1. scandium cobalt fluoride Sc₂CoF₈ in C2/m: ML-r2SCAN+U and HSE06 high-frequency dielectric constant 2.44